Output of a DFT surrogate for real and hypothetical materials

Calculations on Pt9AgSi2 [P4/mmm] with ML-DFT (r2SCAN) yield an Im ε_inter at ħω = 5 eV of 6.9.
Calculations on Mg2In4Bi3 [Cmce] with ML-DFT (r2SCAN) yield an Im ε_inter at ħω = 5 eV of 2.8.